Estimates, from a fitted model

For each compound: ML-estimated Debye temperature [K]; ML-estimated volume per atom V₀ [Å³/atom]; ML-estimated melting point [K]
Sn1.78Bi0.22Ir | 232 21.5 1400
InGeSe3 | 188 25.4 1000
Lu2CO5 | 384 11.78 2000
monoclinic Ag3Be2SbO6 [C2/m] | 358 11.95 1400
Fe2SrTe2O | 212 23.5 1400
Co2MnBa2As2O2 | 274 18.60 1500
B17Te15 | 267 20.9 1200
Mn3Te6Sb2 | 163 28.8 1000
cubic Al6MnY4Ge6 [Im-3m] | 351 18.86 1400
Li0.21K0.09TaS2 | 238 19.43 1600
In2Os3 | 251 17.00 1800
Ta0.88Zr0.12 | 242 18.68 2800
Pt2TbGe2 | 198 18.13 1700
ScNiMnFeCoAl5 | 499 14.08 1400
Ni2LaGeSb | 297 18.52 1600
ZnSb2Br12 | 115 35.2 400